Machine-learning estimates for known or invented materials:

melt-quenched amorphous As41Te28Se31; ML-r²SCAN+D3 (remark: a learned potential made the glass); estimated Eg (without band tails): 1.3 eV
melt-quenched amorphous Ge31Si7Te31Se31; ML-HSE06 hybrid DFT (remark: a learned potential made the glass); estimated Eg (without band tails): 1.6 eV
amorphous Sb50La34Al16 oxide; ML-HSE06 hybrid DFT (remark: a learned potential made the glass); estimated bandgap with tail states: 4.3 eV
melt-quenched amorphous AlO0.75N0.5; ML-HSE06 hybrid DFT (remark: a learned potential made the glass); estimated bandgap with tail states: 3.7 eV